Surrogate-model predictions

Compound & Symmetry & System & Theory & Remark & Result \\
\hline
beta-Ga2O3 & C2/m & nearest-neighbour pair of a single Na interstitial and a single Re atom replacing Ga & ML-predicted HSE06 & shallow levels aren't counted & thermodynamic charge transition level (+3/+2) from the valence band 2.12 eV \\
zinc-blende InP & - & first-neighbour pair formed by substitutional N on the P site and one Nb atom in place of a host In atom & ML-HSE06 & shallow levels aren't counted & transition level above valence band (+2/+1) 0.53 eV \\
α-Al2O3 & R-3c & complex of the Sr-on-Al substitution and Ti on the Al sublattice at nearest-neighbour separation & surrogate HSE06 & shallow levels aren't counted & position of the +1/0 level above the VBM 0.78 eV \\
wurtzite AlN & - & O on N's site next to interstitial Ni & surrogate HSE06 & shallow levels aren't counted & location of ε(+3/+2) above the valence band edge 0.28 eV \\
BN & F-43m & Hf at a B site paired with Zr on the B site & surrogate HSE06 & shallow levels aren't counted & +2/+1 level, VBM-referenced 3.53 eV \\
monoclinic HfO2 & - & Te_O-Cu_i pair & estimated HSE06 & shallow levels aren't counted & transition level for +8/+6 relative to the VBM 0.53 eV \\
bixbyite Y2O3 & - & N_O-Nb_Y pair & ML-HSE06 & shallow levels aren't counted & transition level above valence band (+3/+2) 1.27 eV \\
GaN & - & arsenic dopant on a nitrogen site adjacent to vanadium in an interstitial position & ML-HSE & shallow levels aren't counted & donor level (+1/0) above E_v 2.93 eV \\
α-quartz GeO2 & P3121 & nearest-neighbor pair of an extra, interstitial Ni atom and the Ge vacancy & ML-predicted HSE06 & shallow levels aren't counted & location of ε(-3/-4) above the valence band edge 5.43 eV \\
4H-SiC & P63mc & Cl replacing a C atom next to Cl replacing a C atom & surrogate HSE06 & shallow levels aren't counted & (+1/0) level measured from the valence band maximum 2.39 eV \\
Si2N2O & Cmc21 & C on O's site next to interstitial Fe & surrogate HSE06 & shallow levels aren't counted & ε(+2/+1) above the valence band maximum 0.39 eV \\
hafnon, HfSiO4 & - & Ti_Hf substitutional defect and one Be atom in place of a host Si atom on neighbouring sites & estimated HSE06 & shallow levels aren't counted & transition level above valence band (-3/-4) 7.22 eV \\
rock-salt MgO & - & Sb occupying one Mg site and substitutional B on the Mg site side by side & ML-HSE06 & shallow levels aren't counted & ε(0/-1) − E_V 5.91 eV \\
bulk 2H-MoS2 & - & substitutional P on the S site directly beside Sc occupying one Mo site & ML-HSE06 & shallow levels aren't counted & thermodynamic 0/-1 level above the valence band 0.22 eV \\
fluorite CaF2 & - & B on Ca's site next to Ga on Ca's site & estimated HSE06 & shallow levels aren't counted & thermodynamic charge transition level (-2/-3) from the valence band 9.42 eV \\
β-Si3N4 & P63/m & N_Si substitution next to a sodium interstitial & ML-HSE06 & shallow levels aren't counted & transition level for 0/-1 relative to the VBM 2.87 eV \\
monoclinic ZrO2 & P21/c & substitutional Ti on the Zr sublattice beside Fe replacing a Zr atom & ML-estimated HSE06 & shallow levels aren't counted & transition level above valence band (-2/-3) 4.16 eV \\
diamond & - & As_C-Pt_C pair & ML-HSE06 & shallow levels aren't counted & 0/-1 ionization level above the VBM 3.11 eV \\
B4 ZnO & - & nitrogen replacing an oxygen atom next to substitutional phosphorus on the oxygen sublattice & estimated HSE06 & shallow levels aren't counted & 0/-1 charge-state transition energy above the VBM 2.1 eV \\
diamond cubic Si & Fd-3m & vacancy of Si next to interstitial vanadium (V, which isn't a vacancy) & ML-predicted hybrid DFT (HSE06) & shallow levels aren't counted & charge-state transition level (0/-1) referenced to the VBM 0.76 eV \\
wurtzite BeO & - & V_O defect and a single C atom replacing Be on neighbouring sites & ML-HSE06 & shallow levels aren't counted & thermodynamic -2/-3 level above the valence band 8.04 eV \\
anatase (TiO2) & - & Mg_Ti substitution paired with a Ni atom at an interstitial site & ML-HSE06 & shallow levels aren't counted & -1/-2 level relative to the VBM 3.47 eV \\
HfZrO4 & Pc & W_Zr-Li_i pair, an ordered alloy & surrogate HSE06 & shallow levels aren't counted & ε(-3/-5) referenced to the valence band edge 5.38 eV \\
alpha-quartz SiO2 & P3221 & Al-on-Si substitution paired with Ag at a site normally held by Si at nearest-neighbour distance & ML-HSE06 & shallow levels aren't counted & ε(0/-1) − E_V 1.72 eV \\